Estimated by a model fitted to DFT

ferroelectric orthorhombic HfO2, nearest-neighbour configuration of substitutional Na on the Hf site and Y substituting for Hf / ML-predicted HSE06 / binding energy (Fermi level at the host's own trapped hole's level): 0.51 eV
θ-Al2O3, W on Al's site next to a vacancy of Al / ML-predicted HSE06 / binding energy of the complex formed via W_Al(+2) + v_Al(-2) → W_Al–v_Al(0): 3.42 eV
HfZrO4 (Pc), one Te atom in place of a host O atom as a nearest neighbour of a single O interstitial, an ordered alloy / estimated HSE06 / reaction energy gain for Te_O(0) + O_i(0) → Te_O–O_i(0): 1.61 eV
diamond cubic Si (Fd-3m), interstitial Co and a single Mg atom replacing Si side by side / ML-estimated HSE06 / binding energy of the pair in charge state 0: 1.15 eV